Estimates for ideal, clean interfaces

[surrogate r2SCAN+rVV10] Im-3m K(111) on P63/mmc Er(0001): ideal work of separation = 0.7 J/m²
[surrogate r2SCAN+rVV10] Sr₂Nb₅O₉(001) (P4/mmm)/TmIn₃(100) (Pm-3m): ideal work of separation = 1.33 J/m²
[surrogate r2SCAN+rVV10] ZrRu(100) (Pm-3m)/Hf(0001) (P6₃/mmc): ideal work of separation = 5.43 J/m²
[surrogate r2SCAN+rVV10] P63/mmc Be(0001) on P63/mmc V2AlC(10-10): ideal work of separation = 2.31 J/m²
[surrogate r2SCAN+rVV10] PdGe(011) (Pnma)/Na(100) (Im-3m): ideal work of separation = 1.53 J/m²
[surrogate r2SCAN+rVV10] HfSi₂(021) (Cmcm)/AcH₂(110) (Fm-3m): ideal work of separation = 1.37 J/m²
[surrogate r2SCAN+rVV10] P63/mmc Co(10-10) on I41/amd YSi2(103): ideal work of separation = 3.2 J/m²
[surrogate r2SCAN+rVV10] YSi₂(10-10) (P6/mmm)/NbN(10-11) (P-6m2): ideal work of separation = 3.08 J/m²
[surrogate r2SCAN+rVV10] Sr₂Si(001) (Pnma)/AlGaN₂(100) (Pmc2₁) [wurtzite (11-20)]: ideal work of separation = 1.51 J/m²
[surrogate r2SCAN+rVV10] Cr(100) (Im-3m)/WSe₂(0001) (P6₃/mmc) (remark: this method failed a lab check: work of separation): ideal work of separation = 0.93 J/m²
[surrogate r2SCAN+rVV10] HfRu(111) (Pm-3m)/TiCoSb(110) (F-43m) (remark: this method failed a lab check: work of separation): ideal work of separation = 3.55 J/m²
[surrogate r2SCAN+rVV10] Cr₂O₃(01-12) (R-3c)/GdAlO₃(100) (Pnma): ideal work of separation = 1.75 J/m²
[surrogate r2SCAN+rVV10] NaScO₂(10-14) (R-3m)/PrOBr(001) (P4/nmm): ideal work of separation = 0.26 J/m²
[surrogate r2SCAN+rVV10] Pm-3m LaPd3(111) on P63/mmc C(0001): ideal work of separation = 0.66 J/m²
[surrogate r2SCAN+rVV10] Fm-3m CoSi2(110) on I4/mmm TiH2(112): ideal work of separation = 2.5 J/m²
[surrogate r2SCAN+rVV10] MgB₂(10-10) (P6/mmm)/Ag₂SiO₃(001) (P2₁2₁2₁) (remark: this method failed a lab check: work of separation): ideal work of separation = 2.57 J/m²
[surrogate r2SCAN+rVV10] Ag(111) (Fm-3m)/Mo₂N(100) (I4₁/amd): ideal work of separation = 2.25 J/m²
[surrogate r2SCAN+rVV10] NaI(100) (Fm-3m)/BN(100) (F-43m): ideal work of separation = 0.35 J/m²
[surrogate r2SCAN+rVV10] Ru(0001) (P6₃/mmc)/PtSi(011) (Pnma): ideal work of separation = 3.71 J/m²
[surrogate r2SCAN+rVV10] Im-3m Na(100) on P63/mmc MoSe2(0001) (remark: this method failed a lab check: work of separation): ideal work of separation = 0.7 J/m²
[surrogate r2SCAN+rVV10] HoS(100) (Fm-3m)/YGe₃(010) (Cmcm): ideal work of separation = 2.3 J/m²
[surrogate r2SCAN+rVV10] P6/mmm YCu5(0001) on P42/mnm TaO2(100): ideal work of separation = 2.04 J/m²
[surrogate r2SCAN+rVV10] InGaP₂(112) (P-4m2) [zincblende (110)]/YPtSb(110) (F-43m): ideal work of separation = 1.27 J/m²
[surrogate r2SCAN+rVV10] MoN(10-11) (P6₃mc)/MoO₂(101) (P4₂/mnm): ideal work of separation = 2.7 J/m²